Surrogate-model predictions

Within ML-HSE, Sn on Hf's site next to Sr on Hf's site in HfO2 (space group Pca21) (remark: shallow levels aren't counted) is found to have a transition level (0/-2) above Ev of 1.3 eV. Within surrogate HSE, a Ni interstitial paired with an As monovacancy in aluminum arsenide (remark: shallow levels aren't counted) is found to have a triple donor level (+3/+2) above Ev of 0.05 eV. Within surrogate HSE, a C monovacancy paired with P replacing Si in 4H-silicon carbide (space group P63mc) (remark: shallow levels aren't counted) is found to have a donor level (+1/0) above Ev of 1.88 eV. C replacing O paired with Ba replacing Hf in monoclinic HZO (space group Pc) (ordered alloy) was studied in estimated HSE (remark: shallow levels aren't counted), where its transition level (0/-2) above Ev equals 3.47 eV. A Si monovacancy paired with B replacing Si in beta-silicon nitride (space group P63/m) was studied in ML-HSE (remark: shallow levels aren't counted), where its double acceptor level (-1/-2) above Ev equals 1.78 eV. Within surrogate HSE, Ca on Zr's site next to Hf on Zr's site in monoclinic ZrO2 (space group P21/c) (remark: shallow levels aren't counted) is found to have a transition level (0/-2) above Ev of 1.26 eV. Within estimated HSE, a Cu interstitial paired with a Cu interstitial in silicon (remark: shallow levels aren't counted) is found to have a donor level (+1/0) above Ev of 0.67 eV. A Co interstitial paired with F replacing O in argutite (germanium dioxide) was studied in ML-predicted HSE (remark: shallow levels aren't counted), where its transition level (+2/0) above Ev equals 3.55 eV. Ti replacing Ga paired with Sc replacing Ga in gallium nitride was studied in ML-estimated HSE (remark: shallow levels aren't counted), where its donor level (+1/0) above Ev equals 2.85 eV. Within surrogate HSE, Ga on B's site next to interstitial Ni in h-BN (space group P63/mmc) (remark: shallow levels aren't counted) is found to have a double acceptor level (-1/-2) above Ev of 5.22 eV. Within surrogate HSE, Sr replacing Si paired with Ga replacing Si in quartz (silica) (space group P3221) (remark: shallow levels aren't counted) is found to have a donor level (+1/0) above Ev of 1.25 eV. Within ML-HSE, interstitial Ga next to interstitial Ni in β-Ga2O3 (space group C2/m) (remark: shallow levels aren't counted) is found to have a transition level (+3/+1) above Ev of 3.52 eV.